Neural-network predictions for materials that may not exist:

We ran ML-HSE06+D3 on ordered TlSe₀.₅S₀.₅ in #127 and found that its predicted band gap is 0.4 eV. We ran ML-HSE06 on CsLaZn₂Cl₈ in #148 and found that its predicted band gap is 5.7 eV. When NaTlZnF₆ in #163 is calculated with ML-HSE06, the predicted band gap is 4.9 eV. We ran an ML model of an optimally tuned hybrid with spin-orbit coupling on Mg₂CdMnSe₄ in #4 and found that its predicted band gap is 3.5 eV. When PSbO₅ in #15 is calculated with ML-HSE06, the predicted band gap is 4.7 eV. When FrNb(PO4)2 in C2/m is calculated with ML-G0W0 with spin-orbit coupling, the predicted band gap is 5.5 eV. We ran ML-HSE06 on Ir2PdSn in Fm-3m and found that its predicted band gap is 0.0 eV. When Ca₂Hf₉Al₄Zn₆Cu₃ in #107 is calculated with ML-HSE06, the predicted band gap is 0.0 eV. We ran ML-HSEsol on SnMoO4 in P21 and found that its predicted band gap is 1.5 eV. When TiSn₂Ge₇Pb₁₄O₃₂ in #56 is calculated with ML-HSE06, the predicted band gap is 2.2 eV. We ran ML-HSEsol on CsBi(AsO₄)F in #33 and found that its predicted band gap is 4.8 eV. When Cu₂SnTaTe₅ in #156 is calculated with ML-HSE06, the predicted band gap is 0.0 eV. We ran ML-HSE06 on K₂Li₂OCl₂ in #139 and found that its predicted band gap is 4.5 eV. We ran ML-HSE06 on Cu₆Cd₃SiGe₂S₁₂ in #121 and found that its predicted band gap is 1.8 eV. When Ba₃AlO₃NH₂ in #62 is calculated with ML-HSE06, the predicted band gap is 4.7 eV. When YSbO4 in I41/a is calculated with ML-HSE06, the predicted band gap is 4.5 eV. We ran ML-HSE06 on CaAlSnN₃ in #9 and found that its predicted band gap is 3.1 eV. We ran ML-HSE06 on SiH₂Se in #52 and found that its predicted band gap is 4.1 eV. When Ag₃InGeO₅ in #1 is calculated with ML-GW (G0W0 from r2SCAN), the predicted band gap is 1.2 eV. We ran ML-HSE06 on aluminum oxyfluoride (AlOF) in #59 and found that its predicted band gap is 7.7 eV. We ran ML-HSE06 on Mn₃PSe₈ in #166 and found that its predicted band gap is 0.0 eV. We ran ML-HSE06 on LiBeP in P-6m2 and found that its predicted band gap is 1.3 eV. We ran ML-HSE06 on Cu₂MgZrO₄ in #2 and found that its predicted band gap is 3.3 eV. When EuGd₂MgO₅ in #54 is calculated with ML-HSE06, the predicted band gap is 1.9 eV. When Na₂LuMoF₈ in #65 is calculated with ML-HSE06, the predicted band gap is 4.1 eV. When YSbSe₄ in #62 is calculated with ML-HSE06+D3, the predicted band gap is 1.1 eV. When Ag8InBi7Te16 in I-4 is calculated with ML-HSEsol, the predicted band gap is 0.8 eV. When Li₂MgPaS₄ in #119 is calculated with ML-HSE06, the predicted band gap is 1.5 eV. We ran ML-DD-r2SCANH on CuHfO3 in Pc and found that its predicted band gap is 2.9 eV. When Cs₄Li₂Mg₂GeAs₂O₁₂ in #1 is calculated with ML-HSE06, the predicted band gap is 5.3 eV. When Tutton salt Tl₂Co(SeO₄)₂·6H₂O is calculated with ML-HSE06, the predicted band gap is 4.7 eV. We ran ML-HSE06 on Mg₃Al₂Se₆ in #146 and found that its predicted band gap is 3.1 eV.